Estimated by a model fitted to DFT

AgYTe2(001) [P-42_1m]/SnTe(100) [Fm-3m] junction | ML-estimated r²SCAN+rVV10 | work of separation: 0.39 J/m²